Output of a DFT surrogate for materials that may not exist:

Mg3Si8P14 in P21/c by ML-DFT (r2SCAN) -> mh* 0.85 m_0
HfSrS3 in Pnma by ML-r2SCAN+rVV10 -> mh* 0.98 m_0
IrSb3S6 in P21/m by ML-r2SCAN+rVV10 -> mh* 1.05 m_0
Si4O8Se in Pnnm by ML-DFT (r2SCAN) -> mh* 5.6 m_0
ZnIn2Se4 in Fd-3m by ML-HSE06 with spin-orbit coupling where it matters, averaged at 300 K, over all directions -> average hole effective mass (HSE06) 0.87 m_0
MnCa2Cl6 in Pnnm by ML-r2SCAN+U+rVV10 -> mh* 9.5 m_0
ordered Sr0.875Ca0.125LiPrSe3 in Cmcm by ML-r2SCAN+rVV10 -> mh* 1.05 m_0
Lu3Y3Sb10O24 in C2 by ML-DFT (r2SCAN) -> mh* 4.6 m_0